Estimated by a model fitted to DFT

TaRu (110)/MgAg (100) stack
functional: ML-predicted r2SCAN+rVV10
work of separation: 2.87 J/m²

I-42m V3S(101) on P63/mmc ZrNi3(10-11)
functional: ML-predicted r2SCAN+rVV10
work of separation: 4.18 J/m²

Pd (100)/Bi4O7 (010) stack
functional: ML-predicted r2SCAN+rVV10
remark: this method failed a lab check: work of separation
work of separation: 1.15 J/m²

TiC (100)/Zr2N2S (0001) stack
functional: ML-predicted r2SCAN+rVV10
remark: this method failed a lab check: work of separation
work of separation: 2.01 J/m²